Surrogate-model predictions

MoC(11-20) (P-6m2)/Cu(111) (Fm-3m) junction by ML-estimated r²SCAN+rVV10 → work per unit area to separate the interface into two free surfaces 3.33 J/m2
Pm-3m TiIr3(111) on Fm-3m Cu(111) by ML-estimated r²SCAN+rVV10 → work per unit area to separate the interface into two free surfaces 3.92 J/m2
SrNbO3(010) (Pnma)/CaGeN2(001) (I-42d) junction by ML-estimated r²SCAN+rVV10 (remark: this method failed a lab check: work of separation) → work per unit area to separate the interface into two free surfaces 3.37 J/m2
Ba3SnO(100) (Pm-3m)/PdCu3(100) (Pm-3m) junction by ML-estimated r²SCAN+rVV10 → work per unit area to separate the interface into two free surfaces 2.12 J/m2
ThGe(100) (Fm-3m)/ZnSe2(110) (Pa-3) junction by ML-estimated r²SCAN+rVV10 (remark: this method failed a lab check: work of separation) → work per unit area to separate the interface into two free surfaces 1.8 J/m2
Ir3Si(101) (I4/mcm)/Ta2GaC(0001) (P6_3/mmc) junction by ML-estimated r²SCAN+rVV10 → work per unit area to separate the interface into two free surfaces 6.49 J/m2
Tm(10-11) (P6_3/mmc)/NdMg2(110) (Fd-3m) junction by ML-estimated r²SCAN+rVV10 → work per unit area to separate the interface into two free surfaces 2.06 J/m2
ZrC(100) (Fm-3m)/Mo5Si3(100) (I4/mcm) junction by ML-estimated r²SCAN+rVV10 → work per unit area to separate the interface into two free surfaces 3.43 J/m2
Y3TaO7(100) (C222_1)/LaAlO3(11-20) (R-3c) junction by ML-estimated r²SCAN+rVV10 → work per unit area to separate the interface into two free surfaces 1.53 J/m2
Fe(110) on Ti-ended TiB2(0001) (aluminium diboride structure) by ML-estimated r²SCAN+rVV10 (remark: this method has passed no lab check, and failed one on pairs that react) → reversible work per unit area to separate the interface into two free surfaces 5.2 J/m2
TiAlN2(001) (P4/mmm) [rock salt (100)]/Cu3Sn(001) (Pmmn) junction by ML-estimated r²SCAN+rVV10 → work per unit area to separate the interface into two free surfaces 1.61 J/m2
LuPd(110) (Pm-3m)/ZrAl3(001) (I4/mmm) junction by ML-estimated r²SCAN+rVV10 → work per unit area to separate the interface into two free surfaces 2.68 J/m2
Ir2Si(010) (Pnma)/Pt(111) (Fm-3m) junction by ML-estimated r²SCAN+rVV10 → work per unit area to separate the interface into two free surfaces 4.13 J/m2
TbTe(100) (Fm-3m)/MgSe(100) (Fm-3m) junction by ML-estimated r²SCAN+rVV10 (remark: this method failed a lab check: work of separation) → work per unit area to separate the interface into two free surfaces 0.49 J/m2
ScB2(0001) (P6/mmm)/BaO(100) (Fm-3m) junction by ML-estimated r²SCAN+rVV10 (remark: this method failed a lab check: work of separation) → work per unit area to separate the interface into two free surfaces 0.94 J/m2
Pt3Sn(111) on C(001) (diamond structure) by ML-estimated r²SCAN+rVV10 (remark: this method failed its lab check) → reversible work per unit area to separate the interface into two free surfaces 3.09 J/m2